* bilayer Mn(OH)$_{2}$: ML-r2SCAN+rVV10 (remark: this method failed a lab check) interfacial work of separation 0.568 J/m^2
* orthorhombic MnV$_{2}$SbO$_{8}$ (Cmmm): ML-r2SCAN+U heat of formation -2.13 eV atom⁻¹